Surrogate-model predictions

Task: estimate the ML-estimated r²SCAN+rVV10 result for P-3m1 Ta2C(0001) on P21/m V2O5(001) (remark: this method failed a lab check: work of separation).
Answer: work per unit area to separate the interface into two free surfaces 3.47 J/m^2

Q: What does ML-estimated r²SCAN+rVV10 give for Cmcm HfGe2(010) on P-3m1 Ag2F(10-10)?
A: The work per unit area to separate the interface into two free surfaces is 2.43 J/m^2.

Q: What does ML-estimated r²SCAN+rVV10 give for Pm-3m AuZn(110) on F-43m SiC(100) (remark: this method failed a lab check: work of separation)?
A: The work per unit area to separate the interface into two free surfaces is 3.63 J/m^2.

Task: estimate the ML-estimated r²SCAN+rVV10 result for Mo(110) in contact with NbSi₂(112̄1) (C40 type) (remark: this method has passed no lab check, and failed one on pairs that react).
Answer: reversible work per unit area to separate the interface into two free surfaces 4.44 J/m^2

Q: What does ML-estimated r²SCAN+rVV10 give for Fm-3m HfN(100) on R3m Ga3PO7(11-20) (remark: this method failed a lab check: work of separation)?
A: The work per unit area to separate the interface into two free surfaces is 3.35 J/m^2.

Q: What does ML-estimated r²SCAN+rVV10 give for Sc₅Si₃(0001) grown on BaMg₂Sb₂(0001) (remark: this method failed a lab check: work of separation)?
A: The work per unit area to separate the interface into two free surfaces is 2.18 J/m^2.

Q: What does ML-estimated r²SCAN+rVV10 give for Pnma Cr3C(011) on P63/mmc Ru(10-10)?
A: The work per unit area to separate the interface into two free surfaces is 6.12 J/m^2.

Task: estimate the ML-estimated r²SCAN+rVV10 result for Mo₂B(101) grown on MgNb₂O₆(100) (remark: this method failed a lab check: work of separation).
Answer: work per unit area to separate the interface into two free surfaces 1.48 J/m^2

Q: What does ML-estimated r²SCAN+rVV10 give for P-6m2 MoP(10-10) on P63mc CdSe(10-10) (remark: this method failed a lab check: work of separation)?
A: The work per unit area to separate the interface into two free surfaces is 0.75 J/m^2.

Task: estimate the ML-estimated r²SCAN+rVV10 result for Ti(101̄0) grown on Rb₂HgO₂(101) (remark: this method failed a lab check: work of separation).
Answer: work per unit area to separate the interface into two free surfaces 2.64 J/m^2

Q: What does ML-estimated r²SCAN+rVV10 give for Fm-3m ErSb(100) on F-43m GaN(100) (remark: this method failed a lab check: work of separation)?
A: The work per unit area to separate the interface into two free surfaces is 2.67 J/m^2.

Task: estimate the ML-estimated r²SCAN+rVV10 result for V₃Si(110) grown on Nb(110).
Answer: work per unit area to separate the interface into two free surfaces 4.75 J/m^2